# A fitted model's guesses (not simulated directly)

[ML-r2SCAN] TbNd3Hf3Sn4Pd [Amm2]: B0 = 85 GPa
[ML-r2SCAN] BaGaHfSe3 [Cmcm]: B0 = 46.4 GPa
[ML-r2SCAN] Cu₆Pt₇ [I4/mmm]: B0 = 217 GPa
[ML-r2SCAN] SrMo₂O₆ [P2/m]: B0 = 120 GPa
[ML-PBEsol] SrAl₂TiO₆ [C2/c]: B0 = 85 GPa
[ML-r2SCAN] Sr2CaCo3Cu12Pt6 [Fm-3m]: B0 = 132 GPa
[ML-r2SCAN] LaTi₂Pd₂ [C2/m]: B0 = 94 GPa
[ML-r2SCAN] Ba₂LaSbO₆ [C2/m]: B0 = 126 GPa
[ML-r²SCAN+rVV10] OsAsO [P2₁/c]: B0 = 221 GPa
[ML-r2SCAN] Hf₃SbN [Cmcm]: B0 = 163 GPa
[ML-r2SCAN] Sr₂Rh₃Ge [R3̄m]: B0 = 108 GPa
[ML-r2SCAN] La₃YPt₈ [R3m]: B0 = 157 GPa